Calculated results with some random noise added

approximate HSE06 predicts that the N_i–Ti_Si center in 4H-SiC (remark: Ti_Si–N_i can rearrange into a lower defect) has a transition level above valence band (0/-1) of 1.42 eV.

approximate HSE06 predicts that La on Hf's site next to Si on Hf's site in monoclinic HfO2 (P21/c) (remark: the host may rearrange around La_Hf–Si_Hf(+2); the host may rearrange around La_Hf(+1)) has a binding energy (positive if they attract) (La_Hf(+1) + Si_Hf(+1) → La_Hf–Si_Hf(+2)) of 0.98 eV.